Output of a DFT surrogate for real and hypothetical materials:

ML-DFT (r2SCAN) run on orthorhombic Ge(AsO4)Ba in Pnma finished: IR intensity of the most intense mode = 854 km/mol
ML-DFT (r2SCAN) run on GdScGe2O7 in P-42m finished: IR intensity of the most intense mode = 2031 km/mol
ML-DFT (r2SCAN) run on Cs4SnSb2F14 in P-1 finished: IR intensity of the most intense mode = 717 km/mol
ML-r2SCAN+rVV10 and r2SCAN run on trigonal Ac2H2TeSe in P-3m1 finished: IR intensity of the most intense mode = 4491 km/mol
ML-r2SCAN+rVV10 and r2SCAN run on triclinic K2Br2Cl in P1 finished: IR intensity of the most intense mode = 118 km/mol
ML-DFT (r2SCAN) run on Ca3BCNBr2 in Pnma finished: IR intensity of the most intense mode = 1946 km/mol
ML-DFT (r2SCAN) run on trigonal SrZrSO6 in P312 finished: IR intensity of the most intense mode = 3278 km/mol
ML-DFT (r2SCAN) run on RbDyP2O7 in P21/c finished: IR intensity of the most intense mode = 1422 km/mol
ML-r2SCAN+U and HSE06 run on triclinic ZnCo2(P2O7)2 in P-1 finished: IR intensity of the most intense mode = 4033 km/mol
ML-r2SCAN+U+rVV10 and HSE06 run on orthorhombic Cs3Zr2Br9 in Cmc2_1 finished: IR intensity of the most intense mode = 338 km/mol
ML-DFT (r2SCAN) run on hexagonal Al2Sn2O7 in P6_3 finished: IR intensity of the most intense mode = 1626 km/mol
ML-r2SCAN+U and HSE06 run on hexagonal CoFe3Sc3SnO12 in P6_3mc finished: IR intensity of the most intense mode = 4702 km/mol
ML-DFT (r2SCAN) run on tetragonal Sr2CaGe2O7 in P-42_1m finished: IR intensity of the most intense mode = 1172 km/mol
ML-r2SCAN+rVV10 and r2SCAN run on Yb2MgZnIn2O8 in P-1 finished: IR intensity of the most intense mode = 1457 km/mol
ML-DFT (r2SCAN) run on Hg3(SO4)S2 in Cmc21 finished: IR intensity of the most intense mode = 1407 km/mol
ML-DFT (r2SCAN) run on cubic Zn2SrSeO6 in Fm-3m finished: IR intensity of the most intense mode = 3012 km/mol
ML-DFT (r2SCAN) run on monoclinic Li4InBRh2O8 in P2/m finished: IR intensity of the most intense mode = 2013 km/mol
ML-r2SCAN+U and HSE06 run on monoclinic Pr2MgZrO6 in P2_1/c finished: IR intensity of the most intense mode = 1131 km/mol
ML-DFT (r2SCAN) run on triclinic MgGe2O5 in P-1 finished: IR intensity of the most intense mode = 780 km/mol
ML-r2SCAN+rVV10 and r2SCAN run on Cd5Te4S in R3m finished: IR intensity of the most intense mode = 605 km/mol
ML-r2SCAN+rVV10 and r2SCAN run on monoclinic As2TeSe6 in C2 finished: IR intensity of the most intense mode = 489 km/mol
ML-r2SCAN+rVV10 and r2SCAN run on monoclinic AcAg2BiTe2Se2 in P2_1 finished: IR intensity of the most intense mode = 394 km/mol
ML-PBEsol+U run on monoclinic ZnGeF4 in Cc finished: IR intensity of the most intense mode = 301 km/mol
ML-r2SCAN and HSE06 run on orthorhombic SrCuGe2O6 in Cmcm finished: IR intensity of the most intense mode = 1229 km/mol